Estimated by a model fitted to DFT

crystal; space group; case; theory; remark; result
zinc-blende gallium phosphide; F-43m, #216; O–Co complex (O(P)–Co(i)); estimated HSE06; -; binding energy (Fermi level at the conduction band minimum, energy released on pairing) 0.95 eV
cubic boron arsenide; -; La–Sr complex (La(B)–Sr(B)); estimated HSE06; shallow levels aren't counted; (+/0) CTL above the VBM 0.72 eV
4H-silicon carbide; -; complex formed by a vanadium-for-Si substitution and a vanadium-for-Si substitution; ML-estimated HSE06; -; binding energy ((vanadium(Si)-vanadium(Si))[2+] from vanadium(Si)[+] + vanadium(Si)[+], energy released on pairing) -0.3 eV
IGZO (InGaZnO4); P2/m, #10; N–Sr complex (N(O)–Sr(Ga)), ordered alloy structure; surrogate HSE06; shallow levels aren't counted; (+/-) CTL above the VBM 1.66 eV
MgO; Fm-3m; F on O's site next to a vacancy of Mg; estimated HSE06; shallow levels aren't counted; (+/0) CTL above the VBM 0.35 eV
ordered ferroelectric HZO; Pc, #7; interstitial Fe (Fe(i)) diffusion, doubly positive; ML-r2SCAN; -; migration barrier 2.33 eV
monoclinic zirconium dioxide; P21/c, #14; Sr–Li complex (Sr(Zr)–Li(i)); surrogate HSE06; -; binding energy ((Sr(Zr)-Li(i))[+] from Sr(Zr)[0] + Li(i)[+], energy released on pairing) 0.34 eV
ZnTe; F-43m; F migration by the vacancy mechanism, zinc-blende, on Te's site, paired with a vacancy of Te, charge +1; estimated HSE06; -; migration barrier 2.12 eV
tungstenite (tungsten disulfide); P63/mmc, #194; Zr–S complex (Zr(W)–S(i)); ML-predicted HSE06; shallow levels aren't counted; (-/2-) CTL below the CBM 0.9 eV
zinc-blende gallium arsenide; -; Hf–Cl complex (Hf(Ga)–Cl(i)); ML-estimated HSE06; shallow levels aren't counted; (2+/0) CTL below the CBM 0.95 eV
α-tin monoxide; P4/nmm, #129; Ga–Mn complex (Ga(Sn)–Mn(i)); ML-HSE06; shallow levels aren't counted; (2+/+) CTL above the VBM 0.39 eV
zincite (zinc oxide); -; Ge–Li complex (Ge(Zn)–Li(i)); surrogate HSE06; -; binding energy ((Ge(Zn)-Li(i))[+] from Ge(Zn)[0] + Li(i)[+], energy released on pairing) 0.09 eV
carbon (C); Fd-3m, #227; Mg–Zn complex (Mg(C)–Zn(C)); ML-HSE06; shallow levels aren't counted; (0/-) CTL above the VBM 2.7 eV
alpha-quartz germania; P3121, #152; Ta–Zr complex (Ta(Ge)–Zr(Ge)); ML-estimated HSE06; -; binding energy ((Ta(Ge)-Zr(Ge))[0] from Ta(Ge)[0] + Zr(Ge)[0], energy released on pairing) 0.3 eV
cubic Y2O3; Ia-3; Sb on Y's site next to interstitial vanadium (V, which isn't a vacancy); surrogate HSE06; -; binding energy ((Sb(Y)-vanadium(i))[+] from Sb(Y)[0] + vanadium(i)[+], energy released on pairing) 0.99 eV
diamond cubic Si; Fd-3m; B on Si's site next to Ga on Si's site; ML-HSE06; -; binding energy ((B(Si)-Ga(Si))[2-] from B(Si)[-] + Ga(Si)[-], energy released on pairing) -0.45 eV